Provenance: each value below was estimated by a machine-learned model emulating the named method, and none was calculated or measured. Some random noise has been added.

Using ML-estimated r2SCAN, we find that the energy of segregation (dopant at the optimal interface site minus dopant in the semiconductor) for S on the Si sublattice at an interface site in the amorphous La0.8Si0.2O1.6/Si(001) stack (remark: an idealized interface; a learned potential made the glass) is -2.2 eV.
For a single Zn interstitial in the first coordination shell of a single Nb interstitial in Si (Fd-3m) (remark: all defects neutral), the pairwise binding energy at the ML-estimated HSE06 level of theory is 1.08 eV.
Estimated pair binding energy (energy of the isolated neutral defects minus that of the neutral pair) for the first-neighbour pair formed by a vacant lattice site and substitutional vanadium on the Ge site in Ge (ML-estimated HSE06): about 2.3 eV.
The total association energy (energy released when the vacancy and all dopants come together, all species neutral) that ML-estimated HSE06 assigns to a vacancy with three Sn and one N on neighbouring lattice sites in Si is 5.0 eV.
ML-estimated r2SCAN puts the interface segregation energy (referenced to the dopant inside the semiconductor, negative if the best interface site attracts it) for one Be atom in place of a host Ge atom at the plane of contact between CuGa2 (relaxed from COD 1524302) and Ge(111) (remark: an idealized interface) at about -0.1 eV.
The ML-estimated r2SCAN value of the relaxed work of separation (cost per unit area of detaching the film, with the impurity on the more favourable face) for Ta2C(01-11) (anti-CdI2 structure) covered first with 6.7 atoms of Mn per square nanometre and then with Hf(0001) (remark: not checked against measurements) is about 4.3 J/m2.
The ML-estimated r2SCAN number for the film-substrate work of separation (including relaxation, with the impurity remaining on the surface where it is more stable) of Ag(111) deposited over 6.8 atoms of F per square nanometre on Ru-ended caesium chloride-type RuSi(111) (remark: not checked against measurements) is about 0.99 J/m².
In the case of As at a site normally held by C directly beside Sb substituting for C in SiC (F-43m), the pair dissociation energy (energy needed to split the neutral pair into isolated neutral defects) from ML-estimated HSE06 is 0.0 eV.
Question: For Cu(001) on rock salt-type TiN(001) with O at an areal density of 11.2 nm^-2 between them (remark: this method has passed no lab check, and failed one on pairs that react), what is the work of adhesion (energy per area to part the interface into relaxed surfaces, leaving the impurity where the energy is lower) in ML-estimated r2SCAN+rVV10? Answer: about 2.1 J/m².
Density functional theory with ML-estimated r2SCAN+rVV10 puts the work of separation after relaxation for the Pb(001)/C40-type TaSi2(11-21) junction incorporating 8.7 atoms of Si per square nanometre (remark: this method has passed no lab check, and failed one on pairs that react) at about 1.0 J/m2.
Next is Cr(110) bonded to Ta-ended TaN(0001) (tungsten carbide structure) with 2.7 atoms/nm² of P in between (remark: this method has passed no lab check, and failed one on pairs that react), where ML-estimated r2SCAN+rVV10 puts the separation energy per unit area (after relaxation, impurity kept on the side that minimizes the energy) at 4.1 J/m2.
If you need the relaxed work of separation for Sn(100)/ζ-Fe2N-type W2C(111) with an amount of O equivalent to 0.40 ML between film and substrate (remark: this method has passed no lab check, and failed one on pairs that react), ML-estimated r2SCAN+rVV10 gives about 1.5 J/m2.
Q: What is the ML-estimated HSE06 pair binding energy (energy of the isolated neutral defects minus that of the neutral pair) for the first-neighbour pair formed by substitutional Fe on the Si site and one Mg atom in place of a host Ge atom in SiGe? A: 1.2 eV.
